| formula | space group | case | functional | remark | transition level above valence band (+1/0) [eV] |
|---|---|---|---|---|---|
| K₂MgH₄ | I4/mmm, tetragonal | Ba-on-K substitution | ML-r²SCAN with HSE06 band edges | further charges may be stable | 4.3 |
| MnO₂ | P2₁/c, monoclinic | H at an interstitial site | ML-r²SCAN with HSE06 band edges | further charges may be stable | 1.9 |
| FeVO₄ | I4₁/a, tetragonal | Li at an interstitial site | ML-hybrid DFT (HSE06) | further charges may be stable | 2.5 |
| Li₂CdGeSe₄ | I-42m, tetragonal | Cr-on-Cd substitution | ML-r²SCAN with HSE06 band edges | further charges may be stable | 0.8 |
| CaSnO₃ | R3, rhombohedral | O vacancy | ML-r²SCAN with HSE06 band edges | further charges may be stable | 2.8 |
| Cu₂ZnSiTe₂S₂ | C2, monoclinic | P-on-Si substitution | ML-r²SCAN with HSE06 band edges | further charges may be stable | 0.8 |
| Ba₄Zr₃O₁₀ | I4/mmm, tetragonal | F-on-O substitution | ML-r²SCAN with HSE06 band edges | further charges may be stable | 4.7 |
| ordered In₀.₅Ga₀.₅N | Pmc2₁, orthorhombic | Li at an interstitial site | ML-hybrid DFT (HSE06) | further charges may be stable | 1.6 |
| TiIrBi | F-43m, cubic | Bi vacancy | ML-hybrid DFT (HSE06) | further charges may be stable | 0.4 |
| Cs₂NpO₄(O₂) | Immm, orthorhombic | Cs vacancy | ML-r²SCAN with HSE06 band edges | further charges may be stable | 0.7 |
| AgIn5Se8 | P-42m | Sr on Ag's site | ML-hybrid DFT (HSE06) | further charges may be stable | 1.2 |
| Mg₂SnSiAs₄ | I-4, tetragonal | Sc-on-Mg substitution | ML-hybrid DFT (HSE06) | further charges may be stable | 1.7 |
| ordered In₀.₇₅Al₀.₂₅N | Cm, monoclinic | Sn-on-In substitution | ML-hybrid DFT (HSE06) | further charges may be stable | 1.4 |
| In7GaO12 | C2/c | Sn on Ga's site | ML-DD-RSH-CAM | further charges may be stable | 3.7 |
| TlYBeF6 | P21/m | Ta on Y's site | ML-hybrid DFT (HSE06) | further charges may be stable | 5.0 |
| Ba4MgSi2N6 | Fddd | Ca on Ba's site | ML-DD-RSH-CAM | further charges may be stable | 0.3 |
| InSiS₃ | C2/m, monoclinic | F-on-S substitution | ML-r²SCAN+rVV10 with HSE06 band edges | further charges may be stable | 1.7 |
| TaNbFe₂Sb₂ | Pm, monoclinic | Zn-on-Ta substitution | ML-r²SCAN with HSE06 band edges | further charges may be stable | 0.2 |
| InGaAs2 | P-4m2 | Ge on Ga's site | ML-r²SCAN+rVV10 with HSE06 band edges | further charges may be stable | 0.7 |
| PdS₂ | R-3m, rhombohedral | Cl-on-S substitution | ML-DD-RSH-CAM | further charges may be stable | 0.8 |
| GaP | F-43m, cubic | antisite P on the Ga sublattice | ML-hybrid DFT (HSE06) | further charges may be stable | 1.3 |
| MoO₃ | Pna2₁, orthorhombic | H at an interstitial site | ML-r²SCAN with HSE06 band edges | further charges may be stable | 2.9 |
| Ag16ZnBe7Ge8S32 | I-4 | Ag on Ge's site | ML-r²SCAN with HSE06 band edges | further charges may be stable | 0.4 |
| NbSiO₄ | Pmmn, orthorhombic | native O interstitial | ML-r²SCAN with HSE06 band edges | further charges may be stable | 0.7 |
| RbTl(HF₂)₂ | I422, tetragonal | native Rb interstitial | ML-r²SCAN with HSE06 band edges | further charges may be stable | 5.1 |
| Cs₃IO₅ | Cmcm, orthorhombic | C-on-O substitution | ML-r²SCAN with HSE06 band edges | further charges may be stable | 2.3 |
| ScVO₄ | Cmcm, orthorhombic | F-on-O substitution | ML-hybrid DFT (HSE06) | further charges may be stable | 3.1 |
| GaIn₂N₃ | Cc, monoclinic | native N interstitial | ML-hybrid DFT (HSE06) | further charges may be stable | 1.2 |
| SrPt₂S₃ | P4₁2₁2, tetragonal | native S interstitial | ML-DD-RSH-CAM | further charges may be stable | 0.3 |
| As₂O₅ | C2/m, monoclinic | H at an interstitial site | ML-hybrid DFT (HSE06) | further charges may be stable | 3.5 |
| Rb₂Ca₂USe₆ | C2/m, monoclinic | antisite Ca on the U sublattice | ML-r²SCAN+rVV10 with HSE06 band edges | further charges may be stable | 0.6 |
| InCrS2 | Cm | In on Cr's site | ML-hybrid DFT (HSE06) | further charges may be stable | 0.3 |